Surrogate-model predictions

When Li on Al's site next to interstitial Na in alpha-Al2O3 (R-3c) is calculated with surrogate HSE06, the binding energy of the complex (isolated defects minus complex) for Li_Al^2- + Na_i^+ -> (Li_Al-Na_i)^- is 1.48 eV.

When the aluminum–phosphorus complex (Al_La–P_La) in hexagonal La2O3 (P-3m1) is calculated with ML-predicted HSE06 (remark: shallow levels aren't counted), the ε(0/2+) − Ev is 3.79 eV.

When aluminum interstitial migration in ordered zinc-blende Si0.5Ge0.5 (q=+3) is calculated with ML-estimated r²SCAN, the migration barrier is 0.85 eV.

When the nitrogen–yttrium complex (N_As–Y_Ga) in cubic GaAs is calculated with ML-estimated HSE06, the binding energy of the complex (isolated defects minus complex) for neutral defects is 0.69 eV.

When the fluorine–chromium complex (F_Si–Cr_i) in diamond cubic Si (Fd-3m) is calculated with surrogate HSE06, the binding energy of the complex (isolated defects minus complex) for Fermi level at the valence band maximum is 0.29 eV.

We ran ML-estimated HSE06 on B on C's site next to N on Si's site in 4H-SiC (P63mc) and found that its binding energy of the complex (isolated defects minus complex) for Fermi level at the conduction band minimum is 0.74 eV.

We ran ML-predicted HSE06 on the barium–vacancy complex (Ba_Hf–v_O) in ferroelectric orthorhombic HfO2 (remark: shallow levels aren't counted) and found that its Ec − ε(2−/−) is 1.1 eV.

We ran estimated HSE06 on the magnesium–sulfur complex (Mg_Ge–S_Ge) in diamond-cubic Ge (Fd-3m) and found that its binding energy of the complex (isolated defects minus complex) for Fermi level at the conduction band minimum is 1.21 eV.